Q: What does ML-r2SCAN+U give for SrLaCoO$_4$ [P$\bar{3}$m1]?
A: The shear modulus is 78 GPa.